# Values estimated by a neural network for materials that may not exist

[ML-hybrid DFT (HSE06)] MgNa2Si (P63/mmc, No. 194): predicted band gap = 0.24 eV
[ML-G0W0 with spin-orbit coupling] Be4MgSe5 (P21, No. 4): predicted band gap = 4.71 eV
[ML-GW (G₀W₀@r2SCAN)] NiCaO2 (Pnma, No. 62): predicted band gap = 2.86 eV
[ML-evGW0] K2GeSi3O9 (P42/mmc, No. 131): predicted band gap = 8.02 eV